Rough figures, taken from calculations and perturbed at random.

The approximate HSE06 + spin-orbit coupling functional places the E_seg (bulk → site) for the amorphous Ti0.50(Si,Ge)0.50 contact to Si0.5Ge0.5 with P replacing Ge in the film (wide sample 4, site 6, neighbouring atoms 5 Ti, 1 Ge and 1 Si) at -0.9 eV.
In approximate PBE0, the (0/-1) level relative to the valence band maximum associated with La on Hf's site next to a vacancy of O in HfZrO4 (Pc, an ordered alloy) is about 4.75 eV.
The metastable (0/-1) level relative to the valence band maximum obtained with approximate HSE06 for the H_i–Sc_Hf center in ordered Hf0.5Zr0.5O2 (Pc, ordered alloy phase) is 5.6 eV.
Applied to C for Ge in the film (site 3, with 1 Ni and 3 Ge as neighbours) at a contact of amorphous Ni0.50Ge0.50 on Ge, sample 1, approximate r2SCAN (VASP, relaxed) gives the E_seg (bulk → site) as -0.5 eV.
With exchange and correlation described by approximate r2SCAN, the energy to transfer the dopant from the In0.25Ga0.75N interior to the interface for antimony substituted for nitrogen at the interface of In0.25Ga0.75N grown on GaN(0001) (0.71 × 10¹⁴ atoms per square centimeter) is 0.0 eV.
